amorphous Hf33Ta29La26Al12 oxide | ML-r2SCAN with HSE06's shift (remark: a learned potential made the glass; this method failed a lab check) | estimated Tauc band gap: 5.10 eV
a-HfO₂-TeO₂-ZrO₂ (molar ratio 74:18:8) | ML-r2SCAN with HSE06's shift (remark: a learned potential made the glass; this method failed a lab check) | estimated Tauc band gap: 4.32 eV
amorphous Ta37Pb34Sb29 oxide | ML-r2SCAN with HSE06's shift (remark: a learned potential made the glass; this method failed a lab check) | estimated Tauc band gap: 3.98 eV
a-Se₄₇Al₂₆Ge₂₀In₇ | ML-r2SCAN with HSE06's shift (remark: a learned potential made the glass; this method failed a lab check) | estimated Tauc band gap: 1.47 eV
amorphous Al63Ta37 oxynitride with 14% N | ML-r2SCAN with HSE06's shift (remark: a learned potential made the glass; this method failed a lab check) | estimated Tauc band gap: 4.23 eV
a-ZrO₂–HfO₂–Bi₂O₃ (67.8 mol% ZrO₂, 23 mol% HfO₂, 9.3 mol% Bi₂O₃) | ML-r2SCAN with HSE06's shift (remark: a learned potential made the glass; this method failed a lab check) | estimated Tauc band gap: 4.30 eV
amorphous Si79Zr21 oxynitride with 42% N | ML-r2SCAN with HSE06's shift (remark: a learned potential made the glass; this method failed a lab check) | estimated Tauc band gap: 3.86 eV
a-Ta₂O₅–La₂O₃–BaO (53.8 mol% Ta₂O₅, 34.9 mol% La₂O₃, 11.3 mol% BaO) | ML-r2SCAN with HSE06's shift (remark: a learned potential made the glass; this method failed a lab check) | estimated Tauc band gap: 5.04 eV